crystal  method  result
tetragonal Sr$_{3}$Ti$_{2}$O$_{7}$(001)/monoclinic BiVO$_{4}$(010) stack  ML-r2SCAN+rVV10 with HSE06 band edges  valence-band edge of Sr$_{3}$Ti$_{2}$O$_{7}$ above that of BiVO$_{4}$ 0.5 eV
B1 KI(100)/perovskite SrBiO$_{3}$(10-1) stack  ML-r2SCAN+rVV10 with HSE06 band edges  valence-band edge of KI above that of SrBiO$_{3}$ -1.3 eV
tetragonal InGaAs$_{2}$(100) [zincblende (110)]/rhombohedral NaHF$_{2}$(11-20) stack  ML-r2SCAN+rVV10 with HSE06 band edges  valence-band edge of InGaAs$_{2}$ above that of NaHF$_{2}$ 6.1 eV
orthorhombic BaI$_{2}$(001)/antifluorite Na$_{2}$O(111) stack  ML-r2SCAN+rVV10 with HSE06 band edges  valence-band edge of BaI$_{2}$ above that of Na$_{2}$O -0.7 eV
tetragonal BiOBr(001)/cubic Ge(100) stack, lattice match 2  ML-r2SCAN+rVV10 with HSE06 band edges  valence-band edge of BiOBr above that of Ge -3.2 eV
tetragonal MgSiAs$_{2}$(001)/monoclinic BiVO$_{4}$(010) stack  ML-r2SCAN+rVV10 with HSE06 band edges  valence-band edge of MgSiAs$_{2}$ above that of BiVO$_{4}$ 2.2 eV
rhombohedral Al$_{4}$C$_{3}$(0001)/tetragonal Ba$_{4}$As$_{2}$O(001) stack  ML-r2SCAN+rVV10 with HSE06 band edges  valence-band edge of Al$_{4}$C$_{3}$ above that of Ba$_{4}$As$_{2}$O -0.5 eV
cubic NaBr(100)/tetragonal K$_{2}$HgO$_{2}$(001) stack  ML-r2SCAN+rVV10 with HSE06 band edges  valence-band edge of NaBr above that of K$_{2}$HgO$_{2}$ -1.5 eV